interface between Ni3Pt and a-Al2O3 / ML-r²SCAN (remark: a learned potential made the glass) / unrelaxed interfacial separation energy per unit area: 1.54 J/m2
interface between CuW and a-HfSiO4 / ML-r²SCAN (remark: a learned potential made the glass) / unrelaxed interfacial separation energy per unit area: 0.97 J/m2
Ir3Co on amorphous HfSiO4 / ML-r²SCAN (remark: a learned potential made the glass) / unrelaxed interfacial separation energy per unit area: 0.99 J/m2
Fe3Mg on amorphous SiO2 / ML-r²SCAN (remark: a learned potential made the glass) / unrelaxed interfacial separation energy per unit area: 1.39 J/m2
interface between NbTa and a-ZrO2 / ML-r²SCAN (remark: a learned potential made the glass) / unrelaxed interfacial separation energy per unit area: 3.55 J/m2
interface between crystalline Sr3Tc and a-ZrO2, with 7 interfacial O atoms per nm² / ML-r²SCAN (remark: a learned potential made the glass) / unrelaxed interfacial separation energy per unit area: 3.14 J/m2
interface between crystalline La3Zn and a-SiO2 / ML-r²SCAN (remark: a learned potential made the glass) / unrelaxed interfacial separation energy per unit area: 2.99 J/m2
interface between HfMo and a-Al2O3 / ML-r²SCAN (remark: a learned potential made the glass) / unrelaxed interfacial separation energy per unit area: 3.45 J/m2
interface between crystalline Os3Ru and a-HfO2 / ML-r²SCAN (remark: a learned potential made the glass) / unrelaxed interfacial separation energy per unit area: 1.64 J/m2
crystalline Ta3TiN4 on amorphous HfO2 / ML-r²SCAN (remark: a learned potential made the glass) / unrelaxed interfacial separation energy per unit area: 1.28 J/m2
interface between CoRh and a-HfSiO4, with 7 interfacial O atoms per nm² / ML-r²SCAN (remark: a learned potential made the glass) / unrelaxed interfacial separation energy per unit area: 1.25 J/m2
MnSi3 on amorphous Al2O3 / ML-r²SCAN (remark: a learned potential made the glass) / unrelaxed interfacial separation energy per unit area: 1.28 J/m2
interface between ZrN and a-HfSiO4 / ML-r²SCAN (remark: a learned potential made the glass) / unrelaxed interfacial separation energy per unit area: 1.74 J/m2
interface between crystalline ZnRe and a-HfSiO4 / ML-r²SCAN (remark: a learned potential made the glass) / unrelaxed interfacial separation energy per unit area: 1.03 J/m2
crystalline ZrAl on amorphous Al2O3 / ML-r²SCAN (remark: a learned potential made the glass) / unrelaxed interfacial separation energy per unit area: 2.72 J/m2
interface between crystalline ZrC and a-ZrO2, with 2 interfacial O atoms per nm² / ML-r²SCAN (remark: a learned potential made the glass) / unrelaxed interfacial separation energy per unit area: 4.15 J/m2